{"formula": "AlAs0.625P0.375/Al0.25Ga0.75P heterostructure grown on GaAs(110)", "xc": "ML-HSE06 + SOC", "remark": "this method failed a lab check", "valence band lineup (AlAs0.625P0.375 measured from Al0.25Ga0.75P) [eV]": -0.22}
{"formula": "tetragonal Sr4CaZn", "sg": "No. 123", "xc": "ML-r2SCAN meta-GGA", "shear modulus of elasticity [GPa]": 9.6}